Surrogate-model predictions

A Pd interstitial in Ge2 Li1 Se4 Y1 (No. 8) was studied in an ML model of the study of a defect (r2SCAN, against HSE06's band edges) (remark: further charges may be stable), where its defect formation energy E_f (E_F at midgap, most favorable chemical potentials) equals 1.10 eV.

A missing vanadium atom in Fe1 Se4 V2 (No. 8) (growth conditions most conducive to defect formation) was studied in ML-r2SCAN+rVV10 with HSE06 band edges (remark: further charges may be stable), where its E_form (E_F at midgap) equals 0.58 eV.